formula, symmetry, method, optical reflectivity R at 550 nm [%]
cubic YHfIrCu, F-43m, ML-r2SCAN, 39.5
BaMo3S3, I-4, ML-r2SCAN, 40.5
triclinic Ca2V5InSiAs4, P-1, ML-r2SCAN, 44.2
trigonal Ca2AlB3Pd4N2, P3m1, ML-r2SCAN, 42.2
rhombohedral NaSnS2, R-3m, ML-r2SCAN, 23.7
Ba2Zn2Sn3, Cmcm, ML-r2SCAN, 56.1
NbMn4Pt, F-43m, ML-r2SCAN, 60.1
tetragonal Pt12Pb3Sb, P4/mmm, ML-r2SCAN, 62.9
Fe4Ni2Pt3, P2, ML-r2SCAN, 61.5
Nb10Si6C, P-31m, ML-r2SCAN, 53.8
hexagonal Pd6RhMo2, P-62m, ML-r2SCAN, 65.4
tetragonal BaZnIn3, I4mm, ML-r2SCAN, 57.7